These calculated values have been blurred a little, so none is exact

When a C_As substitution next to substitutional Ga on the As sublattice in zinc-blende GaAs (F-43m) is calculated with approximate HSE06, the binding energy for E_F pinned at the valence band's top is 0.04 eV.

We ran approximate HSE06 on a single Ga atom replacing Ge directly beside Ga occupying one Ge site in germanium and found that its binding energy when E_F lies at the conduction band's bottom is -0.69 eV.

We ran approximate HSE06 on Hf on the Ga site beside substitutional F on the O sublattice in β-Ga2O3 and found that its binding energy (positive if they attract) (F_O(+1) + Hf_Ga(+1) → F_O–Hf_Ga(+2)) is -0.74 eV.

We ran approximate HSE06 on Mg substituting for Ga with one Zn atom in place of a host Ga atom as its nearest neighbour in wurtzite GaN (P63mc) and found that its ε(-1/-2) − E_V is 1.03 eV.

We ran approximate HSE06 on tin in place of one indium atom paired with interstitial hydrogen in bixbyite In2O3 and found that its complex binding energy, Sn_In(+1) + H_i(+1) → Sn_In–H_i(+2) is -0.47 eV.

We ran approximate HSE06 on substitutional Sc on the Hf sublattice next to Si at a Hf site in HfO2 (Pca21) and found that its thermodynamic charge transition level (-2/-3) from the valence band is 5.29 eV.

We ran approximate HSE06 on Sn on C's site next to interstitial C in C (Fd-3m) (remark: Sn_C–C_i(0) may not be converged) and found that its binding energy (positive if they attract) (Sn_C(0) + C_i(0) → Sn_C–C_i(0)) is 2.03 eV.

We ran approximate HSE06 on O vacancy in wurtzite ZnO (P63mc) and found that its transition level above valence band (+2/0) is 1.28 eV.

We ran approximate HSE06 on Ag migration by the interstitial mechanism in AlN (P63mc) (wurtzite, charge +1) and found that its migration enthalpy (within the (0 0 1) plane) is 0.47 eV.

When a nearest-neighbor pair of Mg in place of one Ti atom and La replacing a Sr atom in tetragonal SrTiO3 (I4/mcm) is calculated with approximate HSE06 (remark: sensitive to the host's soft mode; the perfect host can distort, which the reference lacks), the reaction energy gain for La_Sr(+1) + Mg_Ti(-2) → La_Sr–Mg_Ti(-1) is 0.06 eV.

We ran approximate HSE06 on the N_B substitutional defect in the first coordination shell of the Si_B substitutional defect in bulk hexagonal BN (remark: the host may rearrange around N_B–Si_B(0); the host may rearrange around N_B–Si_B(-1)) and found that its ε(0/-1) − E_V is 4.08 eV.

We ran approximate HSE06 on Ti at a site normally held by Hf directly beside N on the O sublattice in Hf0.5Zr0.5O2 in hafnia's polar orthorhombic form, with Hf and Zr in alternate (001) planes and found that its defect-pair binding energy for N_O(+3) + Ti_Hf(0) → N_O–Ti_Hf(+3) is 1.39 eV.

When a lithium atom occupying a magnesium site paired with a hydrogen interstitial in periclase (MgO) is calculated with approximate HSE06, the charge transition level (0/-2) below the conduction band minimum is 0.86 eV.

When Nb in place of one Zr atom beside Ga replacing a Zr atom in monoclinic ZrO2 is calculated with approximate HSE06, the binding energy of the pair in charge state -1 is -0.03 eV.

When Br in interstitial configuration carrying total charge +1 in AlAs (F-43m) (zinc-blende) is calculated with approximate HSE06, the migration energy (in all three dimensions) is 0.98 eV.

We ran approximate HSE06 on B on the C sublattice in the first coordination shell of Mg occupying one Si site in 4H-SiC (remark: B_C–Mg_Si can rearrange into a lower defect) and found that its fixed-charge binding energy for B_C(-1) + Mg_Si(0) → B_C–Mg_Si(-1) is 1.05 eV.

We ran approximate HSE06 on substitutional F on the O site and Hf at a site normally held by Y on neighbouring sites in cubic Y2O3 and found that its stabilization energy of the pair in F_O(+1) + Hf_Y(+1) → F_O–Hf_Y(+2) is -0.5 eV.

We ran approximate HSE06 on Ga replacing a Si atom next to a K atom at an interstitial site in α-quartz SiO2 and found that its binding energy with pair and constituents neutral is 7.19 eV.

When a complex of germanium at a silicon site and a S_Si substitution in diamond cubic Si is calculated with approximate HSE06, the transition level for +1/0 relative to the VBM is 0.89 eV.

We ran approximate HSE06 on Al occupying one Ga site in the first coordination shell of the Ga vacancy in crystalline InGaZnO4, with Ga and Zn ordered in rows (remark: Al_Ga–v_Ga can rearrange into a lower defect) and found that its -2/-3 level, VBM-referenced is 1.3 eV.

We ran approximate HSE06 on the O monovacancy adjacent to the V_O defect in wurtzite BeO (P63mc) (remark: v_O–v_O(-4) may not be converged) and found that its binding energy (positive if they attract) (v_O(-2) + v_O(-2) → v_O–v_O(-4)) is 0.71 eV.

When the interstitial He atom in the 0 charge state in TiO2 (rutile) is calculated with approximate r2SCAN, the kinetic barrier to long-range diffusion (along [0 0 1]) is 0.1 eV.

We ran approximate HSE06 on Te_As–V_As pair with charge -2 in BAs (F-43m) (zinc-blende) (remark: In r2SCAN the search met a form with two or more host atoms on other elements' sites, 8.0 eV under the path's top; The r2SCAN search in 64 sites also met a path whose top is at only about 7.8 eV; The program warned of excitonic_instability at the lowest form or on the highest hop, so an electronic state may not be the lowest) and found that its migration barrier (in all three dimensions) is 9.85 eV.

When the nearest-neighbour configuration of a single P atom replacing Ge and one P atom in place of a host Si atom in zinc-blende SiGe (F-43m) (an ordered alloy) is calculated with approximate HSE06 (remark: P_Ge–P_Si can rearrange into a lower defect; P_Si(+1) can rearrange into a lower defect), the pair binding energy at total charge 0 is 1.1 eV.

We ran approximate HSE06 on magnesium substituting for aluminum paired with magnesium on the aluminum site in α-Al2O3 and found that its association energy for Mg_Al(0) + Mg_Al(0) → Mg_Al–Mg_Al(0) is 0.41 eV.

We ran approximate HSE06 on the nearest-neighbour pair of the Cd_Ga substitutional defect and the N_P substitutional defect in zinc-blende GaP (F-43m) and found that its energy released by the reaction Cd_Ga(-1) + N_P(0) → Cd_Ga–N_P(-1) is 0.5 eV.

We ran approximate HSE06 on the nearest-neighbour pair of one Ga atom in place of a host Cd atom and Ga substituting for Cd in zinc-blende CdTe and found that its energy lowering upon pairing, Ga_Cd(+1) + Ga_Cd(+1) + 2 e⁻ → Ga_Cd–Ga_Cd(0) is -0.02 eV.